Source of all values: a machine-learned model estimating the named method's output, not calculations or measurements. Some random noise has been added.

With ML-HSE06, the E_bind for neutral pair from neutral constituents (positive if bound) for the Ta(Ge)-Pt(i) associate in zinc-blende Si0.5Ge0.5 (ordered mixed crystal) is 2.5 eV.
Method: ML-r2SCAN; property: relaxed work of separation (impurity left on the energetically preferred surface); structure: the Ni (111)/Ga2O3 (0001) (corundum structure) stack with oxygen at 14.0 atoms per nm² between the layers (remark: not checked against measurements); value: 0.7 J m⁻².
Density functional theory with ML-HSE06 puts the binding energy of the complex (neutral defects, positive if bound) for interstitial C next to interstitial Nb in diamond-cubic Ge (Fd-3m) at 1.83 eV.
ML-r2SCAN puts the interface segregation energy (referenced to the dopant inside the semiconductor, negative if the best interface site attracts it) for the nitrogen-on-Ge substitution where Zn meets Ge (001) (remark: an idealized interface) at about -1.7 eV.
The ML-r2SCAN value of the work of separation (relaxed separated slabs minus the joined interface, per unit area, with the impurity on its preferred side) for the interface between Rh (111) and PtCoO2 (01-12) (delafossite type) containing a sheet density of 2.9e14 fluorine atoms per cm² (remark: not checked against measurements) is 1.9 J m⁻².
The table lists the ML-r2SCAN relaxed work of separation (cost per unit area of detaching the film, with the impurity on the more favourable face) for the In (101)/VSi-terminated V3Si (001) (A15 type) interface with boron at a dose of 2.8e14 cm^-2 (remark: not checked against measurements) as 1.94 J m⁻².
What does ML-r2SCAN give for the segregation energy of a single fluorine interstitial at the junction of Cr3Si and Si (001) (remark: an idealized interface)? -1.7 eV.
The value we adopt for the ML-r2SCAN work of separation after relaxation of VC (001) (rock salt type) covered first with chlorine at 5.2 atoms per nm² and then with Sn (100) (remark: not checked against measurements) is about 0.3 J m⁻².
When an interstitial hafnium atom at the boundary between Si (111) and a film of CoSi2 (fluorite type) (remark: an idealized interface) is treated with ML-r2SCAN, the segregation energy (negative when the best interface site is more stable than a site inside the semiconductor) is -1.8 eV.
The predicted pairing energy for neutral pair from neutral constituents (isolated defects minus complex) for F(i)-Se(P) in 3C-gallium phosphide, using ML-HSE06, is 2.2 eV.
If you need the segregation energy per atom (most stable interface position minus a position inside the semiconductor) for one sulfur atom in place of a host Ge atom at the NbGe2 (CrSi2 type)/Ge (110) interface (remark: an idealized interface), ML-r2SCAN gives -2.8 eV.
If you need the association energy (isolated defects minus complex) for neutral pair from neutral constituents for Cu on Ge's site next to Nb on Ge's site in zinc-blende SiGe (F-43m, an ordered alloy), ML-HSE06 gives 1.15 eV.
Checked the ML-HSE06 total cluster binding energy for the As2SbV complex in diamond cubic Si (Fd-3m, #227) (remark: all defects neutral) and got 4.9 eV.
